# Surrogate-model predictions for known or invented materials

Crystal & Symmetry & Functional & Result \\
\hline
KNbO$_{2}$Br$_{2}$ & Amm2 & ML-r²SCAN+rVV10 & enthalpy of formation -2.22 eV per atom \\
Pt3Zn on Ge(110) & - & ML-DFT-r2SCAN & interface energy E$_{int}$ -0.35 J m-2 \\
BaSi(PO$_{4}$)N & P3$_{2}$21 & ML-r²SCAN+rVV10 & electron effective mass 0.54 m0 \\
amorphous Sb71Al29 oxide & - & an ML model of a learned potential & mass per unit volume 4.16 g/cc \\